Estimated by a model fitted to DFT

Compound, System, Method, Remark, 0/-1 transition level relative to the CBM (downward) [eV]
θ-Al2O3, Mg_Al-C_i pair, surrogate HSE06, shallow levels aren't counted, 2.81